formula; symmetry; case; functional; remark; result
Be2O4Pb; P42212; vacancy on the lead sublattice (VPb); ML-r²SCAN with HSE06 band edges; further charges may be stable; (0/-) defect level above the top of the valence band 1.84 eV
interface of HgMgS (Hg fraction 0.5) with SiGe (Ge fraction 0.25), (001) orientation, at the in-plane lattice constant of Si0.28125Ge0.71875; -; -; ML-HSE06+SOC; this method failed a lab check; conduction-band edge of the second layer above that of the first layer 0.20 eV
Sn; I41/amd; dilute Zr solute; ML-r2SCAN; -; enthalpy of solution from the pure element 0.24 eV
Mg0.62Si0.31La0.07OxNy glass (N/(N+O) = 0.1); -; -; ML-r2SCAN; a learned potential made the glass; formation energy -2.78 eV atom⁻¹
O10Sn2Ti3; Pbcn; -; ML-r2SCAN; -; estimated band gap 2.74 eV
Rh(111) on LaAlO3(10−10) (rhombohedral perovskite structure); -; -; ML-r²SCAN+rVV10 with HSE06 band edges; -; electron Schottky barrier 2.40 eV
YSi (010)/SnNb2O6 (001) junction; -; -; ML-r²SCAN+rVV10; this method failed a lab check; interfacial work of separation 1.90 J/m²
Ti; P63/mmc; single copper impurity atom; ML-r2SCAN; -; enthalpy of solution from the pure element 0.38 eV